BaCe2O2Se2 [I4/mmm, #139]
functional: ML-r²SCAN
shear elastic modulus: 34 GPa

CaSc2Pd2 intermetallic [P4/mbm, #127]
functional: ML-r²SCAN
plasma energy: 3.0 eV

amorphous (GeO2)0.673(HfO2)0.214(TiO2)0.092(Bi2O3)0.02
functional: ML-r²SCAN+rVV10
remark: a learned potential made the glass
Young modulus: 66 GPa

amorphous Ga7As17Te76 (at.%)
functional: ML-HSE06
remark: a learned potential made the glass
predicted bandgap energy with band tails omitted: 1.2 eV